{"formula": "Nb3S4(10-10) (P6_3/m) on top of Mn3Ga(001) (I4/mmm)", "xc": "ML-r²SCAN+rVV10", "remark": "this method failed a lab check", "W_sep [J/m²]": 2.01}
{"formula": "KLiYCl5", "sg": "C2/c", "xc": "ML-r²SCAN+rVV10", "electron effective mass [m₀]": 1.99}
{"formula": "ScGa2 contact to AlGaN2(0001)", "xc": "ML-r²SCAN", "interface energy per unit area [J/m²]": 0.58}
{"formula": "RhPb2 contact to GaN(10-10)", "xc": "ML-r²SCAN with HSE06 band edges", "remark": "this method failed a lab check", "Ec − EF at the interface [eV]": 1.40}
{"formula": "orthorhombic LISe", "case": "N incorporated on the Se sublattice", "xc": "ML-r²SCAN+rVV10 with HSE06 band edges", "remark": "further charges may be stable", "acceptor level (-/0) above Ev [eV]": 0.86}
{"formula": "Al8SbP7", "sg": "F-43m", "case": "interstitial P", "xc": "ML-HSE06", "remark": "further charges may be stable", "donor level (0/+) above Ev [eV]": 0.83}
{"formula": "cubic Ca3Si6Ni3Os3Pd16Pb2", "sg": "Fm-3m", "xc": "ML-r²SCAN", "Drude plasma frequency [eV]": 2.33}
{"formula": "Ca2CoNi6Te3O18", "sg": "P2/c", "xc": "ML-r²SCAN+U", "bulk modulus K [GPa]": 148}
{"formula": "orthorhombic Bi2Sn2Mg7", "sg": "Cmmm", "xc": "ML-r²SCAN", "shear modulus [GPa]": 19.2}
{"formula": "rhombohedral AlRhO3", "sg": "R3c", "xc": "ML-r²SCAN", "static relative permittivity": 11.9}
{"formula": "Cs2Ni3Te4", "sg": "Fmmm", "xc": "ML-r²SCAN+rVV10", "bulk modulus K [GPa]": 23.7}
{"formula": "(116)-oriented tetragonal GaMg3Ba surface", "sg": "I4mm", "xc": "ML-r²SCAN", "E_vac − EF [eV]": 3.18}
{"formula": "(10-12)-oriented trigonal SnPb3O8 surface", "sg": "P3_221", "xc": "ML-r²SCAN", "surface formation energy [J/m²]": 0.50}
{"formula": "monolayer MoTe2 on Zr(0001)", "xc": "ML-r²SCAN+rVV10 with HSE06 band edges", "remark": "this method failed a lab check", "Ec − EF at the interface [eV]": 0.58}
{"formula": "interface between amorphous Zr0.7Sn0.3O2 and Ge", "xc": "ML-r²SCAN with hybrid band edges", "remark": "a learned potential made the glass; this method failed a lab check", "electron injection barrier [eV]": 1.39}
{"formula": "hexagonal BiN7O19", "sg": "P-6c2", "case": "Bi_N + N_Bi antisite pair, charge: 0", "xc": "ML-r²SCAN", "antisite pair formation energy (nearby sites) [eV]": 3.12}